Machine-learning estimates, not calculations

We ran estimated HSE06 on N-site Si paired with a Ga vacancy (SiN–VGa) in gallium nitride and found that its binding energy (positive if they attract) (Si_N(+3) + v_Ga(+1) → Si_N–v_Ga(+4)) is 7.74 eV.